| Crystal | Space group | Method | Result |
|---|---|---|---|
| MgBa<sub>4</sub>S<sub>5</sub> (magnesium barium sulfide) | P-3m1, trigonal | ML-r²SCAN | electronic dielectric permittivity ε<sub>el</sub> (r2SCAN meta-GGA) 4.65 |
| SrZnMo<sub>2</sub>O<sub>8</sub> (strontium zinc molybdenum oxide) | I-4m2, tetragonal | ML-r²SCAN | electronic dielectric constant 3.42 |
| LiInSe<sub>2</sub> (lithium indium selenide) | R-3m, rhombohedral | ML-r²SCAN | electronic dielectric constant 7.47 |
| GeO<sub>6</sub>Pt<sub>2</sub> | P4<sub>2</sub>/mnm, tetragonal | ML-r²SCAN | electronic dielectric constant 7.77 |
| Mg3CuPb2O8 | Pmc21 | ML-HSE06, on the structure from r2SCAN+U | electronic dielectric constant 4.31 |
| U3Al6FeB6SO25 | P-1 | ML-r2SCAN+U and HSE06 | electronic dielectric constant 3.57 |
| Ge<sub>3</sub>K<sub>2</sub>O<sub>8</sub> | Cmcm, orthorhombic | ML-HSE | electronic dielectric constant 2.75 |
| Cu2MgSnSeS3 | Cm | ML-r²SCAN | electronic dielectric permittivity ε<sub>el</sub> (r2SCAN meta-GGA) 8.4 |
| BaHfBe3SiO8 | P-1 | ML-r²SCAN | electronic dielectric permittivity ε<sub>el</sub> (r2SCAN meta-GGA) 3.28 |
| MgCd2CuO4 | Imma | ML-r²SCAN | electronic dielectric constant 5.50 |
| LiAlBr4 | P2_1/c | ML-r2SCAN and r2SCAN+rVV10 | electronic dielectric constant 3.00 |
| CrFHoO<sub>4</sub> | P2<sub>1</sub>/c, monoclinic | ML-r²SCAN | electronic dielectric constant 3.62 |